Surrogate-model predictions for materials that may not exist.

[ML-r2SCAN meta-GGA] Ca2Pt3Ga5 [Fm-3m]: ħω_p = 3.5 eV
[ML-r2SCAN meta-GGA] InAu₄Ag₄ [Cmmm]: ħω_p = 7.4 eV
[ML-r2SCAN meta-GGA] Zr3NiAs2 [Pnma]: ħω_p = 2.2 eV
[ML-r2SCAN meta-GGA] Ni₆CuNbScZr [R3]: ħω_p = 2.8 eV